{"compound": "Se₆Bi₂AsTe₃", "space_group": "C2/m", "method": "ML-r2SCAN+rVV10", "reflectance at 650 nm [%]": 58.8}
{"compound": "HfAgInBi", "space_group": "Pmmm", "method": "ML-r2SCAN", "ρλ [×10⁻¹⁶ Ω m²]": 16.0}
{"compound": "TiPb₂", "space_group": "I4₁/amd", "method": "ML-r2SCAN", "imaginary part of the interband dielectric function at 1.5 eV": 31.3}
{"compound": "ScSnGa", "space_group": "Pnma", "method": "ML-r2SCAN", "electronic density of states at the Fermi level N(EF) [per eV per atom]": 0.394}
{"compound": "Eu₂VPO₈", "space_group": "Ama2", "system": "300 K", "method": "ML-r2SCAN", "ω at 90% κph accumulation [cm-1]": 182}
{"compound": "Sc₆InP₂S₃", "space_group": "C2/m", "method": "ML-r2SCAN", "remark": "probably metallic, and in good metals electrons carry most of the heat", "amorphous limit of the lattice thermal conductivity [W/(m K)]": 1.09}
{"compound": "Rb₃Ca₂PaS₆", "space_group": "C2/m", "method": "ML-r2SCAN+rVV10", "amorphous limit of the lattice thermal conductivity [W/(m K)]": 0.570}
{"compound": "CoCd₂SiO₄", "space_group": "Cm", "method": "ML-r2SCAN+U", "Curie–Weiss θ [K]": -5}